These calculated values have been blurred a little, so none is exact.

We consider Sr incorporated on the Hf sublattice neighboring Sr incorporated on the Hf sublattice in monoclinic HZO (HfZrO4) (Pc, chemically ordered alloy) (remark: the host may rearrange around Sr_Hf–Sr_Hf(+1); a lower state of Sr_Hf–Sr_Hf(+1) may be missing; the host may rearrange around Sr_Hf–Sr_Hf(0)), for which the approximate hybrid DFT (HSE06) E_c − ε(1+/0) is 5.4 eV.
Evaluating the E_c − ε(0/1−) for Sc on Hf's site next to Si on Hf's site in HfZrO4 (Pc, an ordered alloy) with approximate hybrid DFT (HSE06) gives about 4.4 eV.
The table lists the approximate hybrid DFT (HSE06) E_c − ε(1+/1−) for an O self-interstitial neighboring Nb incorporated on the Zr sublattice in monoclinic zirconium dioxide (P21/c) (remark: Nb_Zr–O_i(+1) is lower with its parts further apart) as about 3.14 eV.
The entry for the H interstitial neighboring a substitutional Ag atom in silicon (Si) records the approximate hybrid DFT (HSE06) E_c − ε(0/1−) as about 0.86 eV.
